Learned estimates of DFT results for real and hypothetical materials (not calculations).

With ML-r2SCAN, we obtain for Sc₂HfRu₃ (P3̄m1) a reflectance (λ = 633 nm) of 41.8 %.
With ML-r2SCAN with HSE06 band edges, we obtain for a substitutional C impurity at the O site (C_O) in MgGe₂O₅ (Cmce) (in the growth regime where the defect forms most readily) (remark: further charges may be stable) a formation energy (charge +2, Fermi level at VBM) of -0.24 eV.